Formula & Symmetry & Theory & Result \\
\hline
trigonal MgCd6Ag4Cl7F8 & P3m1 & ML-DFT-r2SCAN & D(E_F) 0.072 per eV per atom \\
tetragonal Pt12Ge3Bi & P4/mmm & ML-DFT-r2SCAN & abs. cross section per particle volume (small sphere in water, 700–1350 nm) 2.20 μm²/μm³ \\
monoclinic CuLa2F8 & P2_1/c & ML-r²SCAN shifted to the HSE06 gap & optical birefringence (λ → ∞) 0.029 \\
orthorhombic Ba4Pd3Ge & Pmm2 & ML-DFT-r2SCAN & figure of merit ρ_0λ 39.4 ×10⁻¹⁶ Ω m² \\
BaMg2(BO3)2 & Fddd & ML-DFT-r2SCAN & polaronic binding energy of a conduction electron 164 meV \\
rhombohedral In3Ir3Si2 & R3m & ML-DFT-r2SCAN & E_form (SOC) -0.38 eV per atom \\
hexagonal CsLi(NH2)2 & P6_222 & ML-DFT-HSE06 & predicted direct gap E_g,dir with spin-orbit coupling included 3.71 eV \\
orthorhombic ScPd4Si & Cmmm & ML-DFT-r2SCAN & −Re(ε)/Im(ε) at a wavelength of 633 nm 0.24 \\
orthorhombic Rh5Pt2Cu4 & Pmc2_1 & ML-DFT-r2SCAN & reflectivity (550 nm) 72.1 % \\
tetragonal Ca2CuAl3Ga4 & P-4m2 & ML-DFT-r2SCAN & ε_2^inter(1.25 eV) 18.6 \\
orthorhombic La2RhIn & Amm2 & ML-r²SCAN+rVV10 & ρ_0λ along the best axis 15.7 ×10⁻¹⁶ Ω m² \\
SrAuGa4 & Pmma & ML-DFT-r2SCAN & product of resistivity and electron mean free path along the least favourable axis 22.2 ×10⁻¹⁶ Ω m² \\
tetragonal Ga2Be2GeO7 & P-42_1m & ML-r²SCAN and HSE06 & highest infrared-active longitudinal optical mode frequency 1057 cm^-1 \\
monoclinic Y4CoRh2 & C2/m & ML-DFT-r2SCAN & ε_2 at 633 nm 20.1 \\
orthorhombic MgBe5In2Ga2Ni5 & Cmmm & ML-DFT-r2SCAN & ε_2^inter(3 eV) 14.4 \\
monoclinic SrMgCrF7 & P2_1/c & ML-r²SCAN+rVV10 & ΔE to next VB (same spin) 0.000 eV \\